Surrogate-model predictions for materials that may not exist

TiVO₃ in R3̄
functional: ML-r2SCAN+U
hole effective mass mh*: 5.8 m₀

monoclinic cacodylic acid (C₂H₇AsO₂)
functional: ML-r2SCAN+rVV10
hole effective mass mh*: 5.3 m₀

Sr3TiGe2O9 in P-3m1
functional: ML-DFT (r2SCAN)
hole effective mass mh*: 1.78 m₀

FrNaLaBiO5 in P4/nmm
functional: ML-DFT (r2SCAN)
hole effective mass mh*: 3.15 m₀